Estimated by a model fitted to DFT

1. monoclinic HfO2, extra Cu atom between lattice sites and an interstitial C atom side by side: ML-predicted HSE06 (remark: shallow levels aren't counted) transition level above valence band (-1/-2) 5.08 eV
2. monoclinic ZrO2, interstitial Be next to interstitial Fe: estimated HSE06 (remark: shallow levels aren't counted) (+4/+3) level measured from the valence band maximum 2.01 eV